ML-r2SCAN+rVV10 gives BaNaAsS3 in C2/m a me* of 0.61 mₑ. ML-r2SCAN+rVV10 predicts that NaCuHfSe3 in Pnma has a me* of 0.77 mₑ.